Surrogate-model predictions

| formula | symmetry | case | theory | migration barrier [eV] |
|---|---|---|---|---|
| ZnSe | F-43m | P migration by the interstitial mechanism, zinc-blende, charge +3 | ML-predicted HSE06 | 1.29 |
| rhombohedral yttrium oxyfluoride | R-3m, no. 166 | interstitial palladium (Pd_i) diffusion, charge state +2 | ML-r2SCAN | 1.83 |
| rhombohedral lanthanum aluminate | R-3c, no. 167 | interstitial tungsten (W_i) diffusion, charge state +1 | ML-predicted r2SCAN | 1.69 |
| silicon (Si) | - | interstitial aluminum (Al_i) diffusion, charge state -1 | ML-estimated r2SCAN | 1.04 |
| fluorite-type calcium fluoride | Fm-3m, no. 225 | interstitial tin (Sn_i) diffusion, charge state +4 | ML-predicted r2SCAN | 2.61 |
| orthorhombic yttrium fluoride | Pnma, no. 62 | interstitial gallium (Ga_i) diffusion, charge state +3 | ML-estimated r2SCAN | 1.63 |
| diamond-cubic carbon | Fd-3m, no. 227 | diffusion of carbon-site nickel via carbon vacancies, charge state 0 | ML-r2SCAN | 7.16 |
| indium phosphide (InP) | - | interstitial manganese (Mn_i) diffusion, charge state +3 | ML-predicted HSE06 | 1.21 |
| 3C-silicon carbide | F-43m, no. 216 | diffusion of silicon-site chlorine via silicon vacancies, charge state 0 | surrogate r2SCAN | 4.47 |
| zircon-type ZrSiO4 | I41/amd, no. 141 | interstitial indium (In_i) diffusion, charge state +1 | estimated r2SCAN | 0.17 |
| monoclinic hafnium oxide | P21/c, no. 14 | interstitial chromium (Cr_i) diffusion, charge state +2 | ML-HSE06 | 3 |
| magnesium oxide (MgO) | - | diffusion of oxygen-site tellurium via oxygen vacancies, charge state +2 | ML-r2SCAN | 3.37 |